Compound	Space group	Method	Remark	Minimum lattice thermal conductivity [W/(m K)]
CuSc2O4 (copper scandium oxide)	Cm	ML-DFT (r2SCAN)	-	1.6
Ni6GeAs	P4/mmm	ML-r2SCAN+rVV10	probably metallic, and in good metals electrons carry most of the heat	1.3
Bi2MnMoO6 (bismuth manganese molybdenum oxide)	Pbca	ML-r2SCAN+U	-	0.9
Ca4La4CoNi3Ge8	P4/nmm	ML-DFT (r2SCAN)	probably metallic, and in good metals electrons carry most of the heat	0.68
Cd4Cu2Ga3 intermetallic	C2/m	ML-DFT (r2SCAN)	probably metallic, and in good metals electrons carry most of the heat	0.55
Sc6GeAs2Se3	P-31c	ML-r2SCAN+rVV10	probably metallic, and in good metals electrons carry most of the heat	0.9
CuCoMn4S8	F-43m	ML-DFT (r2SCAN)	probably metallic, and in good metals electrons carry most of the heat	0.9
MgZrGaBiRu	P4/n	ML-DFT (r2SCAN)	probably metallic, and in good metals electrons carry most of the heat	0.66
Sm2Te2Se	P2_13	ML-DFT (r2SCAN)	-	0.40
Mg12ScZnIr3	Pmmm	ML-DFT (r2SCAN)	probably metallic, and in good metals electrons carry most of the heat	0.74
AuCu2Fe5 intermetallic	I4/mmm	ML-DFT (r2SCAN)	probably metallic, and in good metals electrons carry most of the heat	1.0
Y4Si3Se	Cmmm	ML-r2SCAN+rVV10	probably metallic, and in good metals electrons carry most of the heat	0.9